Estimates only: a machine-learned model predicted what each named method would give, and no value below is a calculation or measurement. Some random noise has been added.

The surrogate r2SCAN+rVV10 data give the relaxed separation work for bixbyite-type Y2O3(110) covered first with 7.6e14 H atoms per square centimetre and then with Ga(010) (remark: this method failed a lab check: a work of adhesion's change between two substrates) as 1.0 J/m2.
In surrogate HSE06, the pair binding energy (neutral charge states, negative if unbound) associated with an adsorbed Sc atom in the first coordination shell of one Mo atom adsorbed on the sheet in monolayer MoS2 is 2.8 eV.
Question: For a defect pair in SiGe with Sn at a site normally held by Si next to Pd at an interstitial site (remark: all defects neutral), what is the defect-pair binding energy in surrogate HSE06? Answer: 0.2 eV.
In this work, the dopant segregation energy (positive if the dopant prefers the semiconductor interior to every interface site) for Bi at a site normally held by Si at the interface that Si(111) forms with ErAu (remark: an idealized interface) at the surrogate r2SCAN level is -1.1 eV.
Our surrogate HSE06 estimate of the binding energy (separated minus paired, all defects neutral) for the Sn_Si substitutional defect and an empty Ge lattice site in adjacent positions in the SiGe, ordered as zinc blende (the real alloy is random) lattice is about 1.08 eV.
Surrogate HSE06 pair binding energy for the 1NN complex of one Fe atom in place of a host Cd atom with the Cd vacancy in zinc-blende CdTe (remark: all defects neutral): about 0.84 eV.
